# Machine-learning estimates for known or invented materials

[ML-r2SCAN+rVV10 with HSE06 band edges] CdO (100) deposited on Ba₂ZnBi₂ (011): barrier height for holes going from CdO to Ba₂ZnBi₂ = -2.1 eV
[ML-r²SCAN] Ho₂Ni₂Sn [P4/mbm, No. 127], (221) facet: surface energy σ = 1.3 J m-2
[ML-r²SCAN] CMgSc₂Sn [P4/mmm, No. 123]: formation energy = -0.7 eV/atom
[ML-r²SCAN] Ge5Te6 [P-3m1]: bulk resistivity at room temperature = 96 μΩ cm
[ML-r²SCAN] AgCaCl₄Cu [Pnma, No. 62], (012) facet: surface energy σ = 0.2 J m-2
[ML-r2SCAN on a learned potential's paths] ZnO (zinc oxide) [Fm3̄m, No. 225], migration of the Zn interstitial, ion charge: 2, path: the easiest: diffusion energy barrier = 0.2 eV
[ML-r²SCAN] AcIn₂Mg₄Ni₆ [P3m1, No. 156]: bulk modulus B0 = 85 GPa
[ML-HSE] As₂O₇SrZn [P2₁/c, No. 14]: optical permittivity ε_opt = 3.0